cubic ScAl₃(111)/orthorhombic Sb₂Se₃(101) contact, fit 2; ML-r2SCAN+rVV10 with HSE06 band edges (remark: this method failed a lab check); ΦBn 0.39 eV
I4/mcm Ta5Ge3(110) on I4/mmm Sr2ZnN2(110); ML-r2SCAN+rVV10 with HSE06 band edges (remark: this method failed a lab check); ΦBn 0.03 eV
trigonal IrGe₄(10-10)/monoclinic Ta₂O₅(110) contact; ML-r2SCAN+rVV10 with HSE06 band edges (remark: this method failed a lab check); ΦBn 1.13 eV
cubic ZrIr₃(110)/cubic PbS(100) contact; ML-r2SCAN+rVV10 with HSE06 band edges (remark: this method failed a lab check); ΦBn 0.07 eV
P63/mmc C(0001) on I-42d ZnSnAs2(110); ML-r2SCAN+rVV10 with HSE06 band edges (remark: this method failed a lab check); ΦBn 0.19 eV
orthorhombic PdSi(011)/monoclinic HgCdO₂(100) contact; ML-r2SCAN+rVV10 with HSE06 band edges (remark: this method failed a lab check); ΦBn 0.09 eV
hexagonal Tm(0001)/rhombohedral AgScO₂(0001) contact; ML-r2SCAN+rVV10 with HSE06 band edges (remark: this method failed a lab check; 4f levels left out); ΦBn 1.26 eV
Fm-3m Rh(100) on Cmcm Sr2Ta2O7(010); ML-r2SCAN+rVV10 with HSE06 band edges (remark: this method failed a lab check); ΦBn 0.31 eV
Fm-3m Ir(111) on P-4m2 InGaP2(001) [zincblende (100)]; ML-r2SCAN+rVV10 with HSE06 band edges (remark: this method failed a lab check); ΦBn 0.89 eV
monoclinic Co₂Al₉(001)/monoclinic LiTa₃O₈(110) contact; ML-r2SCAN+rVV10 with HSE06 band edges (remark: this method failed a lab check); ΦBn 0.31 eV
cubic Sc₃InN(110)/rhombohedral MoS₂(0001) contact; ML-r2SCAN+rVV10 with HSE06 band edges (remark: this method failed a lab check); ΦBn 0.50 eV
tetragonal ZrS(001)/tetragonal YVO₄(110) contact; ML-r2SCAN+rVV10 with HSE06 band edges (remark: this method failed a lab check); ΦBn 0.32 eV
Pnma IrGe(011) on I222 Ag2BaSnSe4(010); ML-r2SCAN+rVV10 with HSE06 band edges (remark: this method failed a lab check); ΦBn 0.83 eV
hexagonal Mg(10-11)/tetragonal BaSe₃(100) contact; ML-r2SCAN+rVV10 with HSE06 band edges (remark: this method failed a lab check); ΦBn 0.79 eV
cubic Ag(111)/hexagonal BaAgP(10-12) contact, fit 4; ML-r2SCAN+rVV10 with HSE06 band edges (remark: this method failed a lab check); ΦBn 0.48 eV
tetragonal MoSi₂(110)/P₂Se₃(010) (P2₁/c) contact; ML-r2SCAN+rVV10 with HSE06 band edges (remark: this method failed a lab check); ΦBn 1.17 eV
hexagonal NdGa₂(0001)/cubic MnS(100) contact; ML-r2SCAN+rVV10 with HSE06 band edges (remark: this method failed a lab check; 4f levels left out); ΦBn 0.83 eV
cubic Nb₃Pt(100)/cubic AlSb(110) contact; ML-r2SCAN+rVV10 with HSE06 band edges (remark: this method failed a lab check); ΦBn 0.93 eV
Fm-3m TiN(100) on Pbca PdSe2(001); ML-r2SCAN+rVV10 with HSE06 band edges (remark: this method failed a lab check); ΦBn 0.23 eV
hexagonal PtSn(10-10)/tetragonal HfSiO₄(110) contact; ML-r2SCAN+rVV10 with HSE06 band edges (remark: this method failed a lab check); ΦBn 2.28 eV
tetragonal VNi₃(001)/cubic AlSb(110) contact; ML-r2SCAN+rVV10 with HSE06 band edges (remark: this method failed a lab check); ΦBn 0.90 eV
Pm-3m ScAl3(110) on Fm-3m PbS(100); ML-r2SCAN+rVV10 with HSE06 band edges (remark: this method failed a lab check); ΦBn -0.22 eV
P42/mnm MoO2(101) on I-42m Zr3GeO8(101); ML-r2SCAN+rVV10 with HSE06 band edges (remark: this method failed a lab check); ΦBn 1.86 eV
cubic Pb(111)/tetragonal Th₂N₂Te(103) contact; ML-r2SCAN+rVV10 with HSE06 band edges (remark: this method failed a lab check); ΦBn 1.08 eV
Pnma IrSi(101) on P-3m1 SnS2(0001); ML-r2SCAN+rVV10 with HSE06 band edges (remark: this method failed a lab check); ΦBn 0.49 eV
cubic LuMg(100)/hexagonal Mg₃BN₃(10-10) contact; ML-r2SCAN+rVV10 with HSE06 band edges (remark: this method failed a lab check); ΦBn 0.24 eV
Cmcm TiSi2(010) on Fddd RuAl2(101); ML-r2SCAN+rVV10 with HSE06 band edges (remark: this method failed a lab check); ΦBn 0.70 eV
cubic Pd(111)/hexagonal GaN(10-10) contact; ML-r2SCAN+rVV10 with HSE06 band edges (remark: this method failed a lab check); ΦBn 1.68 eV
P-6m2 WC(10-10) on Pa-3 MgSe2(100); ML-r2SCAN+rVV10 with HSE06 band edges (remark: this method failed a lab check); ΦBn 1.72 eV
cubic HfMo₂(111)/CaS(110) (F-43m) contact; ML-r2SCAN+rVV10 with HSE06 band edges (remark: this method failed a lab check); ΦBn 1.05 eV
hexagonal Ti₃Al(0001)/orthorhombic Mg₂PN₃(100) contact, fit 2; ML-r2SCAN+rVV10 with HSE06 band edges (remark: this method failed a lab check); ΦBn 2.28 eV
tetragonal CuAl₂(101)/orthorhombic Ba₃P₄(100) contact; ML-r2SCAN+rVV10 with HSE06 band edges (remark: this method failed a lab check); ΦBn 0.32 eV